| crystal | space group | case | method | remark | result |
|---|---|---|---|---|---|
| a-Si23.8Ta12.8O30.4N32.9 | - | - | ML-r2SCAN with HSE06's shift | a learned potential made the glass; this method failed a lab check | predicted Tauc band gap 3.5 eV |
| Ta | Im-3m, No. 229 | molybdenum dissolved at low concentration | ML-DFT-r2SCAN | - | heat of solution ΔH_sol from the pure element -0.3 eV |
| Fm-3m BaO(100) on Pm-3m CuAu3(100) | - | - | ML-r2SCAN+rVV10 | this method failed a lab check | work of separation per unit area 1.2 J/m2 |
| K3C6I5Br3F7 | P1, No. 1 | - | ML-r2SCAN+rVV10 | - | predicted E_g 3.1 eV |
| CuSiO3 | Pmma, No. 51 | temperature: 300 | ML-DFT-r2SCAN | - | Tr(κ_L)/3 of the isotopically pure material at 300 K (BTE, r2SCAN functional) 11 W/m-K |
| Li2VO3 (310) surface | C2/m, No. 12 | from the bulk band edges | ML-DFT-HSE06 | - | ionisation energy 5.6 eV |
| monolayer WSSe (S side down) supported on Ru (11-20) | - | - | ML-r2SCAN+rVV10 with HSE06 band edges | this method failed a lab check | electron barrier height 0.8 eV |
| SrS | Fm-3m | La on Sr's site, in the growth that favours it most | ML-r2SCAN+rVV10 with HSE06 band edges | further charges may be stable | formation energy for E_F in the middle of the band gap -1.1 eV |
| Pm-3m LaSn3(110) on Fm-3m SrCl2(111) | - | - | ML-r2SCAN+rVV10 with HSE06 band edges | this method failed a lab check | electron barrier height 1.7 eV |
| GdMn16BiO26F12 | P21/c | - | ML-r2SCAN+U | - | E_f -2.3 eV per atom |
| Rb2KAl6F21 | C2 | - | ML-DFT-r2SCAN | - | hole effective mass 22 m₀ |
| GeAsP (001) surface | P2_1, No. 4 | from the bulk band edges | ML-r2SCAN+rVV10 | - | ionisation energy 5.4 eV |
| a-B-Zn-Mg-O (cation ratio B:Zn:Mg = 54:35:11) | - | - | ML-r2SCAN+rVV10 | a learned potential made the glass | formation energy relative to the pure elements -2.3 eV per atom |
| a-Se-Ge-Mg (16 at.% Ge and 14 at.% Mg, balance Se) | - | - | ML-DFT-r2SCAN | a learned potential made the glass | static relative permittivity 9 |
| InAs1−xPx (x = 0.25)/InxAl1−xAs (x = 0.375) heterojunction on a (001) GaSb substrate | - | - | ML-HSE06 + SOC | this method failed a lab check | conduction-band edge of In0.375Al0.625As above that of InAs0.75P0.25 0.7 eV |
| Ba2AgYO4 | P4/mmm, No. 123 | - | ML-DFT-r2SCAN | - | ε_elec from r2SCAN 4.3 |